Read every value below as a machine-learned estimate of what the stated method would give, not as a calculation or measurement. Some random noise has been added.

Estimated relaxed interfacial work of separation for iron(110) on O-terminated PdCoO2(0001) (delafossite type) with a sheet density of 7.3e14 O atoms per cm² where the two meet (remark: this method has passed no lab check, and failed one on pairs that react) (estimated r2SCAN+rVV10): 1.30 J/m^2.
For chromium(110) deposited over C at a dose of 4.5e14 cm^-2 on potassium chloride (110) (rock salt type) (remark: this method failed a lab check: a work of adhesion's change between two substrates), we find the estimated r2SCAN+rVV10 film-substrate work of separation (including relaxation, with the impurity remaining on the surface where it is more stable) to be about 0.2 J/m^2.
Note on osmium(0001)/Pt-terminated PtCoO2(0001) (delafossite type) with P at an areal density of 4.2 nm^-2 between film and substrate (remark: not checked against measurements): relaxed separation work with estimated r²SCAN is about 3.62 J/m^2.
Checked the estimated r²SCAN film-substrate work of separation (including relaxation, with the impurity remaining on the surface where it is more stable) for cobalt(0001) on PtCoO2(01-12) (delafossite type) with B impurities at 5.8e14 cm⁻² where the two meet (remark: not checked against measurements) and got 2.9 J/m^2.
The impurity-modified work of separation that estimated r2SCAN+rVV10 assigns to antimony(0001)/ditungsten boride (101) (CuAl2 type) with an amount of O equivalent to 0.50 ML between film and substrate (remark: this method has passed no lab check, and failed one on pairs that react) is 1.43 J/m^2.
Estimated r²SCAN relaxed separation work for lanthanum(111) deposited over an amount of C equivalent to 1.06 ML on titanium nitride (001) (rock salt type) (remark: not checked against measurements): 0.22 J/m^2.
For the chromium(110)/Ta-terminated tantalum nitride (10-12) (tungsten carbide structure) interface with S at an areal density of 5.8 nm^-2 (remark: this method has passed no lab check, and failed one on pairs that react), the interfacial work of separation (both surfaces relaxed, impurity retained by the one that binds it more strongly) expected from estimated r2SCAN+rVV10 is 2.61 J/m^2.
